Estimated by a model fitted to DFT

film of Ti<sub>3</sub>Ge(110) on Ag<sub>3</sub>Sn(100) by surrogate r2SCAN+rVV10 => work of separation W<sub>sep</sub> 2.23 J m⁻²
film of SrRuO<sub>3</sub>(100) on ZnSnP<sub>2</sub>(110) by surrogate r2SCAN+rVV10 (remark: this method failed a lab check: work of separation) => work of separation W<sub>sep</sub> 1.55 J m⁻²